Approximate values from a learned model (not simulated directly):

When the C$_{2}$H$_{4}$AgS$_{5}$P(001) surface in No. 14 (from the bulk band edges) is calculated with ML-HSE06 hybrid DFT, the ionization potential is 6.1 eV.

We ran ML-r2SCAN meta-GGA on YCaGa5 in P4/mmm and found that its shear modulus is 38 GPa.

We ran ML-r2SCAN meta-GGA on the (100) face of ytterbium(II) hydride (YbH$_{2}$) in No. 225 and found that its work function is 3.0 eV.

We ran ML-r2SCAN meta-GGA on ThCo$_{3}$Si$_{2}$ in No. 191 and found that its shear modulus is 109 GPa.

When the SrHf$_{0.75}$Ti$_{0.25}$O$_{3}$/K$_{0.5}$Na$_{0.5}$SbO$_{3}$ heterojunction, strained to AgTaO$_{3}$ (001) is calculated with an ML model of a dielectric-dependent hybrid+SOC (remark: this method failed a lab check), the hole barrier from the first layer into the second is 0.4 eV.

When PbMnCl$_{6}$ in No. 15 is calculated with ML-r2SCAN+U, the shear modulus is 8 GPa.

We ran ML-r2SCAN meta-GGA on ordered Zr$_{2}$CoAs$_{0.5}$P$_{0.5}$ in No. 160 and found that its shear modulus is 68 GPa.

When glassy Ti$_{0.4}$Zr$_{0.24}$Si$_{0.18}$Y$_{0.18}$O$_{1.91}$ is calculated with ML-r2SCAN with HSE06's shift (remark: a learned potential made the glass; this method failed a lab check), the predicted Tauc gap is 4.4 eV.

When a substitutional Zr impurity at the Al site ($\mathrm{Zr_{Al}}$) in tetraaluminium tricarbide (Al$_{4}$C$_{3}$) in No. 166 (optimal growth conditions for forming the defect) is calculated with ML-r2SCAN with HSE06 band edges (remark: further charges may be stable), the formation energy with Fermi level in mid gap is 1.5 eV.

When a film of largely disordered LaMo on a-ZrO$_{2}$ is calculated with ML-r2SCAN meta-GGA (remark: a learned potential made the glass; this method failed a lab check), the effective work function is 3.5 eV.

We ran ML-r2SCAN+rVV10 on the Rb$_{2}$SrCl$_{4}$(112) surface in No. 139 and found that its surface energy is 0.3 J/m².

We ran ML-r2SCAN meta-GGA on Ta$_{35}$MoN$_{18}$ in No. 1 and found that its energy of formation is -1.0 eV per atom.

We ran ML-r2SCAN+rVV10 on K$_{2}$Pb$_{3}$Br$_{8}$ in No. 12 and found that its hole mass is 3 m_e.

We ran ML-r2SCAN+rVV10 on Cs$_{2}$SnBrI$_{3}$ in No. 107 and found that its mean electron mass is 0.25 electron masses.

When the (221) surface of MnFe3S4 in P-43m is calculated with ML-r2SCAN+rVV10, the ionization potential is 5.1 eV.

When TiAl(101) on MgWO4(010) (wolframite structure) is calculated with ML-r2SCAN+rVV10 with HSE06 band edges, the electron barrier is 0.4 eV.

When a substitutional N impurity at the Se site ($\mathrm{N_{Se}}$) in calcium selenogallate (CaGa$_{2}$Se$_{4}$) in No. 70 is calculated with ML-HSE06 hybrid DFT (remark: further charges may be stable), the transition level above valence band (0/-1) is 0.6 eV.

When NiFeGd$_{4}$O$_{8}$ in No. 8 is calculated with ML-r2SCAN+U and HSE06, the static permittivity is 20.

We ran ML-r2SCAN meta-GGA on the PtSn$_{2}$–In$_{2}$AsP(001) interface and found that its interface energy is 0.7 J/m².

When a substitutional Bi impurity at the P site ($\mathrm{Bi_{P}}$) in K$_{2}$Mg$_{6}$In$_{15}$Ge$_{6}$P$_{21}$ in No. 13 (optimal growth conditions for forming the defect) is calculated with ML-r2SCAN+rVV10 with HSE06 band edges (remark: further charges may be stable), the formation energy with Fermi level in mid gap is 0.5 eV.

We ran ML-r2SCAN+U on PtInWO$_{6}$ in No. 102 and found that its hole mass is 4 m_e.

We ran ML-r2SCAN meta-GGA on the LuGe$_{2}$Ga$_{4}$(321) surface in No. 139 and found that its work function is 4.2 eV.

We ran ML-r2SCAN+U on the ScVTeO$_{6}$(0001) surface in No. 163 and found that its ionization potential is 7.2 eV.

When a monoclinic Ni$_{3}$Sn$_{4}$(100)/tetragonal MoSi$_{2}$(101) junction is calculated with ML-r2SCAN+rVV10 (remark: this method failed a lab check), the work of separation is 3.0 J/m².